ML estimates for real and hypothetical materials (not calculations):

According to ML-r2SCAN meta-GGA, amorphous W56Ni15Ta22B7 (remark: a learned potential made the glass) has a ρ of 16.42 g cm⁻³.